Machine-learning estimates, not calculations

compound & functional & remark & result \\
\hline
Y-ended aluminium diboride-type yttrium diboride (11$\bar{2}$1) with an yttrium(0001) overlayer & estimated r2SCAN+rVV10 & this method has passed no lab check, and failed one on pairs that react & reversible work per unit area to separate the interface into two free surfaces 1.9 J m⁻² \\
P4/mmm TiAl(001) on F-43m BN(111)B & estimated r2SCAN+rVV10 & this method failed a lab check: work of separation & work per unit area to separate the interface into two free surfaces 4.4 J m⁻² \\
film of CuAu-type NbIr(101) on hexagonal molybdenum phosphide (10$\bar{1}$1) & estimated r2SCAN+rVV10 & - & work per unit area to separate the interface into two free surfaces 4.2 J m⁻² \\
Ni(001) on Ti-ended Ti2AlC(0001) (211 MAX structure) & estimated r2SCAN+rVV10 & this method has passed no lab check, and failed one on pairs that react & reversible work per unit area to separate the interface into two free surfaces 5.3 J m⁻² \\
film of orthorhombic FeAl$_{3}$Si$_{2}$(100) on tetragonal yttrium disilicide (103) & estimated r2SCAN+rVV10 & - & work per unit area to separate the interface into two free surfaces 1.7 J m⁻² \\
film of full-Heusler Co$_{2}$MnGe(110) on monoclinic magnesium metagermanate (110) & estimated r2SCAN+rVV10 & this method failed a lab check: work of separation & work per unit area to separate the interface into two free surfaces 0.9 J m⁻² \\
film of tetragonal diplatinum silicide (101) on titanium disilicide (001) (Fddd) & estimated r2SCAN+rVV10 & - & work per unit area to separate the interface into two free surfaces 3.3 J m⁻² \\
I41/amd Mo2N(001) on Pa-3 ZnSe2(100) & estimated r2SCAN+rVV10 & this method failed a lab check: work of separation & work per unit area to separate the interface into two free surfaces 2.9 J m⁻² \\
I41md NbAs(001) on Fm-3m Co2MnGa(100) & estimated r2SCAN+rVV10 & - & work per unit area to separate the interface into two free surfaces 4.5 J m⁻² \\
La(111) on Mo2N(100) (anti-anatase structure) & estimated r2SCAN+rVV10 & this method has passed no lab check, and failed one on pairs that react & reversible work per unit area to separate the interface into two free surfaces 2.6 J m⁻² \\
film of hexagonal Sc$_{5}$Ge$_{3}$(10$\bar{1}$0) on cubic potassium hexachlorostannate (110) & estimated r2SCAN+rVV10 & this method failed a lab check: work of separation & work per unit area to separate the interface into two free surfaces 2 J m⁻² \\
film of rhombohedral Te$_{4}$O$_{9}$(0001) on cubic SiC$_{2}$N$_{4}$(111) & estimated r2SCAN+rVV10 & - & work per unit area to separate the interface into two free surfaces 1 J m⁻² \\
film of cubic strontium titanate (100) on monoclinic alumina(100) & estimated r2SCAN+rVV10 & - & work per unit area to separate the interface into two free surfaces 0.8 J m⁻² \\
P6/mmm AlB2(10-11) on Fm-3m HfB12(110) & estimated r2SCAN+rVV10 & - & work per unit area to separate the interface into two free surfaces 3 J m⁻² \\
B-type pentoxide-type tantalum pentoxide (110) with a gold(001) overlayer & estimated r2SCAN+rVV10 & this method failed a lab check: a work of adhesion's change between two substrates & reversible work per unit area to separate the interface into two free surfaces 0.8 J m⁻² \\
film of tetragonal PdHg(111) on CrB-type nickel monoboride (010) & estimated r2SCAN+rVV10 & - & work per unit area to separate the interface into two free surfaces 2.6 J m⁻² \\
I-4 Ni3P(110) on Pm-3m ZrIr3(100) & estimated r2SCAN+rVV10 & - & work per unit area to separate the interface into two free surfaces 3.9 J m⁻² \\
Pm-3m YB6(110) on P63/mmc InGaO3(11-20) & estimated r2SCAN+rVV10 & this method failed a lab check: work of separation & work per unit area to separate the interface into two free surfaces 2.5 J m⁻² \\
film of hexagonal magnesium diboride (10$\bar{1}$1) on trigonal Sb$_{2}$Te(0001) & estimated r2SCAN+rVV10 & - & work per unit area to separate the interface into two free surfaces 0.9 J m⁻² \\
film of B3 beryllium telluride (100) on cubic zinc gallate (110) & estimated r2SCAN+rVV10 & - & work per unit area to separate the interface into two free surfaces 1.8 J m⁻² \\
film of bcc chromium(100) on cubic ZrMo$_{2}$(110) & estimated r2SCAN+rVV10 & - & work per unit area to separate the interface into two free surfaces 3.9 J m⁻² \\
Im-3m Nb(100) on I4/mmm Dy2O2Te(103) & estimated r2SCAN+rVV10 & this method failed a lab check: work of separation & work per unit area to separate the interface into two free surfaces 2 J m⁻² \\
I4mm BaSrTi2O6(100) [perovskite (110)] on Fd-3m MgAl2O4(110) & estimated r2SCAN+rVV10 & - & work per unit area to separate the interface into two free surfaces 2.5 J m⁻² \\
film of B1 neodymium monotelluride (100) on cubic lead selenide (100) & estimated r2SCAN+rVV10 & this method failed a lab check: work of separation & work per unit area to separate the interface into two free surfaces 1 J m⁻² \\
Pm-3m YbHg(110) on Im-3m Ta(110) & estimated r2SCAN+rVV10 & - & work per unit area to separate the interface into two free surfaces 2.7 J m⁻² \\
film of rhombohedral magnesium cyanamide (01$\bar{1}$2) on tetragonal magnesium hydride (100) & estimated r2SCAN+rVV10 & - & work per unit area to separate the interface into two free surfaces 0.4 J m⁻² \\
I-42d CaGeN2(001) on P-3m1 SrMg2As2(0001) & estimated r2SCAN+rVV10 & - & work per unit area to separate the interface into two free surfaces 1.3 J m⁻² \\
film of P-Ti$_{3}$AlC(110) on rhombohedral boron subphosphide (01$\bar{1}$2) & estimated r2SCAN+rVV10 & this method failed a lab check: work of separation & work per unit area to separate the interface into two free surfaces 4 J m⁻² \\
film of hexagonal close-packed lutetium(10$\bar{1}$0) on matlockite-type barium hydride bromide (001) & estimated r2SCAN+rVV10 & this method failed a lab check: work of separation & work per unit area to separate the interface into two free surfaces 0.5 J m⁻² \\
P63/mmc Zr(0001) on I41/amd BaCu2O2(100) & estimated r2SCAN+rVV10 & this method failed a lab check: work of separation & work per unit area to separate the interface into two free surfaces 2.2 J m⁻² \\
film of orthorhombic dinickel silicide (001) on fcc copper(110) & estimated r2SCAN+rVV10 & - & work per unit area to separate the interface into two free surfaces 4.2 J m⁻² \\
film of tetragonal titanium aluminide (001) on cubic iridium triphosphide (100) & estimated r2SCAN+rVV10 & this method failed a lab check: work of separation & work per unit area to separate the interface into two free surfaces 4.9 J m⁻² \\